ML estimates for known or invented materials (not first-principles results).

CaInIrF6 [P312] by ML-r²SCAN => static dielectric constant 10
magnesium gallium tin phosphide (MgGa2SnP4) [Pmn2_1] by ML-r²SCAN => static dielectric constant 11
Cs2KY3F12 [R-3m] by ML-r²SCAN => static dielectric constant 8
calcium tin fluoride (CaSnF6) [R-3] by ML-r²SCAN => static dielectric constant 4.8
Sr2ZnO2Cl [P3m1] by ML-r²SCAN => static dielectric constant 10
potassium tantalum lead oxide (K4Ta4Pb5O22) [P-3m1] by ML-r²SCAN => static dielectric constant 30
vanadium tetrafluoride (VF4) [P4_2/mnm] by ML-r²SCAN+U+rVV10 and HSE06 => static dielectric constant 6.2
MgCoAs4O12 [C2/c] by ML-r²SCAN+U and HSE06 => static dielectric constant 8